Compound & Method & Remark & Schottky barrier height for electrons [eV] \\
\hline
R-3m KTbS2(10-14) covered by Pmmn Ag3Sn(100) & ML-r2SCAN+rVV10 with HSE06 band edges & this method failed a lab check; 4f levels left out & 1.1 \\
F-43m zinc telluride (110) covered by Pm-3m CoGa(110) & ML-r2SCAN+rVV10 with HSE06 band edges & this method failed a lab check & 0.8 \\
R3m potassium nitrate (11-20) covered by I4/m Nb5Se4(100) & ML-r2SCAN+rVV10 with HSE06 band edges & this method failed a lab check & 0.9 \\
Pnma BiFeSe2(001) covered by I4/mcm diiron boride (101) & ML-r2SCAN+rVV10 with HSE06 band edges & this method failed a lab check & 0.4 \\
R-3c indium fluoride (01-12) covered by Pnma dinickel silicide (001) & ML-r2SCAN+rVV10 with HSE06 band edges & this method failed a lab check & 0.9 \\
P63/mmc molybdenum diselenide (0001) covered by I-43d yttrium sesquicarbide (110) & ML-r2SCAN+rVV10 with HSE06 band edges & this method failed a lab check & 0.5 \\
Cmcm NbB(010) on R-3m RbLuS2(0001) & ML-r2SCAN+rVV10 with HSE06 band edges & this method failed a lab check & 3.0 \\
Fd-3m carbon(111) covered by C2/m tantalum diarsenide (100), coincidence cell 2 & ML-r2SCAN+rVV10 with HSE06 band edges & this method failed a lab check & 4.1 \\
P-3c1 Mg4Nb2O9(0001) covered by Fm-3m hafnium dodecaboride (100) & ML-r2SCAN+rVV10 with HSE06 band edges & this method failed a lab check & 1.0 \\
Fm-3m lead sulfide (100) covered by P6/mmm La10Si8O3(10-10) & ML-r2SCAN+rVV10 with HSE06 band edges & this method failed a lab check & -0.2 \\
P3121 germanium dioxide (01-11) covered by Cmcm YGe(001), coincidence cell 2 & ML-r2SCAN+rVV10 with HSE06 band edges & this method failed a lab check & 0.6 \\
P63/m lanthanum bromide (10-11) covered by Fm-3m holmium arsenide (100) & ML-r2SCAN+rVV10 with HSE06 band edges & this method failed a lab check; 4f levels left out & 1.2 \\